Surrogate-model predictions

ML-HSE06 gives In at a Ga site paired with interstitial Co in beta-Ga2O3 in C2/m (remark: shallow levels aren't counted) a +2/+1 level below the conduction band minimum of 1.7 eV. ML-HSE06 gives Te on O's site next to W on Zr's site in monoclinic ZrO2 in P21/c a charge-conserving binding energy for Te_O(0) + W_Zr(-1) → Te_O–W_Zr(-1) of 1 eV. ML-r2SCAN gives the interstitial C atom in charge state +2 in HfO2 in Pca21 (polar orthorhombic) a migration barrier of 1.41 eV. ML-r2SCAN predicts that the -2 state of the Te_O-V_O pair in Al2O3 (corundum) has an energy barrier for diffusion (excluding formation) of 5.42 eV. surrogate HSE06 gives substitutional Al on the Si site and an extra Ni atom between lattice sites on neighbouring sites in 4H-SiC in P63mc (remark: shallow levels aren't counted) a thermodynamic 0/-1 level above the valence band of 1.7 eV.